- monoclinic MoTiZrO6 [Pc], T/K = 300: ML-r²SCAN+U phonon thermal diffusivity 2.37 mm²/s
- monoclinic Ba2SiO2S2 [P21/m], T/K = 300: ML-r²SCAN+rVV10 phonon thermal diffusivity 1.45 mm²/s
- PtSe [P42/mmc], at 300 K: ML-DFT-r2SCAN phonon thermal diffusivity 20.5 mm²/s
- monoclinic HfThN2Te [P21/m], T/K = 300: ML-DFT-r2SCAN phonon thermal diffusivity 4.6 mm²/s